- cobalt-iron-zirconium-boron glass (40 at.% Co, 24 at.% Fe, 8 at.% Zr and 28 at.% B): ML-r2SCAN (remark: a learned potential made the glass) mass per unit volume 7.58 g/cm^3
- amorphous Hf$_{19.7}$Si$_{13.5}$Zr$_{1.4}$O$_{57.5}$N$_{7.8}$: ML-r²SCAN+rVV10 (remark: a learned potential made the glass) mass per unit volume 6.64 g/cm^3
- amorphous Si-Nb-La-O (cation ratio Si:Nb:La = 75:21:4): ML-r²SCAN+rVV10 (remark: a learned potential made the glass) mass per unit volume 2.82 g/cm^3
- amorphous Ge-Zn-W-O (cation ratio Ge:Zn:W = 47:46:7): ML-r²SCAN+rVV10 (remark: a learned potential made the glass) mass per unit volume 5.06 g/cm^3